These calculated values have been blurred a little, so none is exact

Formula, Symmetry, System, Theory, Binding energy (positive if they attract) (Ca_Hf(-2) + W_Hf(-1) → Ca_Hf–W_Hf(-3)) [eV]
monoclinic HfO2, P21/c, tungsten on the hafnium site beside calcium in place of one hafnium atom, approximate HSE06, -0.16